ML estimates for possibly hypothetical materials (not calculations)

Formula, Functional, Remark, Work of separation [J/m²]
P4/mbm V3B2(100) on P63/mmc NiAs(10-10), ML-r2SCAN+rVV10, this method failed a lab check, 3.62